{"formula": "non-crystalline Si0.6Y0.24Mg0.16OxNy (N/(N+O) = 0.07)", "xc": "ML-r2SCAN", "remark": "a learned potential made the glass", "per-atom formation energy [eV atom⁻¹]": -2.99}
{"formula": "non-crystalline Ge50S13Se20Si17", "xc": "ML-r2SCAN+D3", "remark": "a learned potential made the glass", "per-atom formation energy [eV atom⁻¹]": -0.10}
{"formula": "amorphous Ge24Ga16S47Se13", "xc": "ML-r2SCAN+D3", "remark": "a learned potential made the glass", "per-atom formation energy [eV atom⁻¹]": -0.41}
{"formula": "amorphous Al42Si40Ti18 oxide", "xc": "ML-r2SCAN", "remark": "a learned potential made the glass", "per-atom formation energy [eV atom⁻¹]": -3.03}
{"formula": "non-crystalline La0.52Si0.48OxNy (N/(N+O) = 0.08)", "xc": "ML-r2SCAN", "remark": "a learned potential made the glass", "per-atom formation energy [eV atom⁻¹]": -3.23}
{"formula": "non-crystalline Sb31Se35Te34", "xc": "ML-r2SCAN+D3", "remark": "a learned potential made the glass", "per-atom formation energy [eV atom⁻¹]": -0.07}
{"formula": "non-crystalline SiO2-Ta2O5-Sc2O3 (23.7 mol% Ta2O5 and 7.9 mol% Sc2O3, balance SiO2)", "xc": "ML-r2SCAN", "remark": "a learned potential made the glass", "per-atom formation energy [eV atom⁻¹]": -3.00}
{"formula": "amorphous As41Ga14Si35Te10", "xc": "ML-r2SCAN+D3", "remark": "a learned potential made the glass", "per-atom formation energy [eV atom⁻¹]": -0.18}
{"formula": "non-crystalline S16Te84", "xc": "ML-r2SCAN+D3", "remark": "a learned potential made the glass", "per-atom formation energy [eV atom⁻¹]": 0.10}
{"formula": "non-crystalline Al2O3-SiO2-MgO-TiO2 (30.3 mol% SiO2, 24.8 mol% MgO and 6.9 mol% TiO2, balance Al2O3)", "xc": "ML-r2SCAN", "remark": "a learned potential made the glass", "per-atom formation energy [eV atom⁻¹]": -3.04}
{"formula": "amorphous Sb18Ga9Se73", "xc": "ML-r2SCAN+D3", "remark": "a learned potential made the glass", "per-atom formation energy [eV atom⁻¹]": -0.16}
{"formula": "non-crystalline As30Ga25Ge19S26", "xc": "ML-r2SCAN+D3", "remark": "a learned potential made the glass", "per-atom formation energy [eV atom⁻¹]": -0.28}
{"formula": "non-crystalline SiO2-La2O3-MgO (17.6 mol% La2O3 and 11.8 mol% MgO, balance SiO2)", "xc": "ML-r2SCAN", "remark": "a learned potential made the glass", "per-atom formation energy [eV atom⁻¹]": -3.19}
{"formula": "amorphous Se16Si8Te70S6", "xc": "ML-r2SCAN+D3", "remark": "a learned potential made the glass", "per-atom formation energy [eV atom⁻¹]": 0.02}
{"formula": "non-crystalline Al2O3-Sc2O3-Y2O3-SiO2 (27.5 mol% Al2O3, 20 mol% Sc2O3 and 19.2 mol% Y2O3, balance SiO2)", "xc": "ML-r2SCAN", "remark": "a learned potential made the glass", "per-atom formation energy [eV atom⁻¹]": -3.39}
{"formula": "non-crystalline As12Ga11Se15Te62", "xc": "ML-r2SCAN+D3", "remark": "a learned potential made the glass", "per-atom formation energy [eV atom⁻¹]": -0.04}
{"formula": "non-crystalline As5Sb10Se63Te22", "xc": "ML-r2SCAN+D3", "remark": "a learned potential made the glass", "per-atom formation energy [eV atom⁻¹]": 0.02}
{"formula": "non-crystalline As25Ga3S72", "xc": "ML-r2SCAN+D3", "remark": "a learned potential made the glass", "per-atom formation energy [eV atom⁻¹]": -0.04}
{"formula": "non-crystalline As30Ge12Se47Si11", "xc": "ML-r2SCAN+D3", "remark": "a learned potential made the glass", "per-atom formation energy [eV atom⁻¹]": -0.13}
{"formula": "non-crystalline SiO2-Ta2O5-Al2O3 (21.6 mol% Ta2O5 and 13.5 mol% Al2O3, balance SiO2)", "xc": "ML-r2SCAN", "remark": "a learned potential made the glass", "per-atom formation energy [eV atom⁻¹]": -2.95}
{"formula": "non-crystalline Si0.75Mg0.25OxNy (N/(N+O) = 0.21)", "xc": "ML-r2SCAN", "remark": "a learned potential made the glass", "per-atom formation energy [eV atom⁻¹]": -2.47}
{"formula": "amorphous Ge43Si7S31Se19", "xc": "ML-r2SCAN+D3", "remark": "a learned potential made the glass", "per-atom formation energy [eV atom⁻¹]": -0.19}
{"formula": "amorphous La67Mg20Si13 oxide", "xc": "ML-r2SCAN", "remark": "a learned potential made the glass", "per-atom formation energy [eV atom⁻¹]": -3.36}
{"formula": "non-crystalline As16Se84", "xc": "ML-r2SCAN+D3", "remark": "a learned potential made the glass", "per-atom formation energy [eV atom⁻¹]": 0.05}
{"formula": "non-crystalline Si0.8Y0.2OxNy (N/(N+O) = 0.09)", "xc": "ML-r2SCAN", "remark": "a learned potential made the glass", "per-atom formation energy [eV atom⁻¹]": -2.87}
{"formula": "non-crystalline Ga5Ge10Se57Si28", "xc": "ML-r2SCAN+D3", "remark": "a learned potential made the glass", "per-atom formation energy [eV atom⁻¹]": -0.29}
{"formula": "non-crystalline Ge16Se5Te79", "xc": "ML-r2SCAN+D3", "remark": "a learned potential made the glass", "per-atom formation energy [eV atom⁻¹]": 0.07}
{"formula": "non-crystalline Ge11Sb27Se10Si20Te32", "xc": "ML-r2SCAN+D3", "remark": "a learned potential made the glass", "per-atom formation energy [eV atom⁻¹]": 0.03}
{"formula": "non-crystalline Ge32Si4Te64", "xc": "ML-r2SCAN+D3", "remark": "a learned potential made the glass", "per-atom formation energy [eV atom⁻¹]": 0.06}
{"formula": "non-crystalline As19Ge23Si11Te47", "xc": "ML-r2SCAN+D3", "remark": "a learned potential made the glass", "per-atom formation energy [eV atom⁻¹]": 0.07}
{"formula": "non-crystalline SrO-SiO2-Sc2O3 (44.6 mol% SiO2 and 3.6 mol% Sc2O3, balance SrO)", "xc": "ML-r2SCAN", "remark": "a learned potential made the glass", "per-atom formation energy [eV atom⁻¹]": -3.21}
{"formula": "amorphous Ti66Si20Ta14 oxynitride with 29% N", "xc": "ML-r2SCAN", "remark": "a learned potential made the glass", "per-atom formation energy [eV atom⁻¹]": -2.28}